Learned estimates of DFT results (not first-principles results):

[ML-r2SCAN] RbAuMg2 (space group R3m, rhombohedral), neutral Mg vacancy (VMg), Mg-rich: defect formation enthalpy ΔHf = 0.87 eV
[ML-r2SCAN] La3IrO6 (space group R-3, rhombohedral), neutral O vacancy (VO), O-rich: defect formation enthalpy ΔHf = 4.17 eV
[ML-r2SCAN] MgTi4N5 (space group C2/m), neutral N vacancy, N-rich: defect formation enthalpy ΔHf = 3.18 eV
[ML-r2SCAN] Ca7YNb8Co8Ge16 (space group P-3m1, trigonal), neutral Co vacancy (VCo), Co-rich: defect formation enthalpy ΔHf = 0.41 eV
[ML-r2SCAN] ZnLu4Hf(AsO4)6 (space group Imm2, orthorhombic), neutral O vacancy (VO), O-rich: defect formation enthalpy ΔHf = 2.10 eV
[ML-r2SCAN] TaHfTi (space group Pnma), neutral Hf vacancy, Hf-rich: defect formation enthalpy ΔHf = 2.91 eV
[ML-r2SCAN+rVV10] Sn4TeSe4 (space group I4/m, tetragonal), neutral Te vacancy (VTe), Te-rich: defect formation enthalpy ΔHf = 1.10 eV
[ML-r2SCAN] Zr4Tl2C3 (space group P-3m1, trigonal), neutral C vacancy (VC), C-rich: defect formation enthalpy ΔHf = 2.37 eV
[ML-r2SCAN] Ca4Zn3Si (space group Pmm2, orthorhombic), neutral Ca vacancy (VCa), Ca-rich: defect formation enthalpy ΔHf = 1.91 eV
[ML-r2SCAN] PtSn2Zn3 (space group Cmmm, orthorhombic), neutral Sn vacancy (VSn), Sn-rich: defect formation enthalpy ΔHf = 0.68 eV
[ML-r2SCAN] V3Pd (space group Pm-3n, cubic), neutral vanadium vacancy (Vac_V), V-rich: defect formation enthalpy ΔHf = 2.49 eV
[ML-r2SCAN+rVV10] Y4Si3S12 (space group R3c), neutral S vacancy, S-rich: defect formation enthalpy ΔHf = 2.62 eV
[ML-r2SCAN] LaMnC (space group P4/nmm, tetragonal), neutral La vacancy (VLa), La-rich: defect formation enthalpy ΔHf = 2.46 eV
[ML-HSE06+D3] Bi4SnSe7 (space group P-3m1, trigonal), neutral Se vacancy (VSe), Se-rich: defect formation enthalpy ΔHf = 1.91 eV
[ML-r2SCAN] Mo2GeB2 (space group P4/mbm), neutral B vacancy, B-rich: defect formation enthalpy ΔHf = -0.05 eV
[ML-r2SCAN+rVV10] Cs4AlCl (space group P2/m, monoclinic), neutral Cl vacancy (VCl), Cl-rich: defect formation enthalpy ΔHf = 4.25 eV
[ML-r2SCAN+rVV10] ordered HgTe0.25Se0.75 (space group Pmn21, orthorhombic), neutral Hg vacancy (VHg), Hg-rich: defect formation enthalpy ΔHf = 1.35 eV
[ML-r2SCAN] K3AsS3 (potassium thioarsenite) (space group P213, cubic), neutral S vacancy (VS), S-rich: defect formation enthalpy ΔHf = 2.28 eV
[ML-r2SCAN] Dy6Ge3SeS2 (space group P-42m, tetragonal), neutral S vacancy (VS), S-rich: defect formation enthalpy ΔHf = 5.24 eV
[ML-r2SCAN] LaTaO4 (lanthanum tantalate) (space group C2/c, monoclinic), neutral La vacancy (VLa), La-rich: defect formation enthalpy ΔHf = 14.67 eV
[ML-r2SCAN] Nb3Al2B (space group P4132, cubic), neutral Nb vacancy (VNb), Nb-rich: defect formation enthalpy ΔHf = 3.81 eV
[ML-r2SCAN] MgMnZn3Pd15Au8 (space group Immm), neutral Mn vacancy, Mn-rich: defect formation enthalpy ΔHf = 2.33 eV
[ML-r2SCAN] Ba2ZnN (space group P4/nmm, tetragonal), neutral N vacancy (VN), N-rich: defect formation enthalpy ΔHf = 1.48 eV
[ML-r2SCAN] NiIn (space group P6/mmm, hexagonal), neutral In vacancy (VIn), In-rich: defect formation enthalpy ΔHf = 2.44 eV
[ML-r2SCAN] IrPd2Zn8 (space group P4/mmm, tetragonal), neutral Pd vacancy (VPd), Pd-rich: defect formation enthalpy ΔHf = 1.55 eV
[ML-r2SCAN+rVV10] Cu2HgGeS4 (space group Pc, monoclinic), neutral Cu vacancy (VCu), Cu-rich: defect formation enthalpy ΔHf = 0.48 eV
[ML-r2SCAN+rVV10] BaCu2S2 (space group P-3m1, trigonal), neutral Ba vacancy (VBa), Ba-rich: defect formation enthalpy ΔHf = 3.96 eV
[ML-r2SCAN] Ca3Ga3Ge2TaO14 (space group P321, trigonal), neutral O vacancy (VO), O-rich: defect formation enthalpy ΔHf = 3.66 eV
[ML-r2SCAN] CsMgZn3BiP12 (space group Pm, monoclinic), neutral Mg vacancy (VMg), Mg-rich: defect formation enthalpy ΔHf = 3.36 eV
[ML-r2SCAN+U] Mn6Zn7Mo2O22 (space group P1, triclinic), neutral Mn vacancy (VMn), Mn-rich: defect formation enthalpy ΔHf = 4.52 eV
[ML-r2SCAN] C13H12S2 (space group P21212, orthorhombic), neutral C vacancy (VC), C-rich: defect formation enthalpy ΔHf = 0.10 eV
[ML-r2SCAN] Li3Ag5Mg8In8S24 (space group P2, monoclinic), neutral Ag vacancy (VAg), Ag-rich: defect formation enthalpy ΔHf = 1.30 eV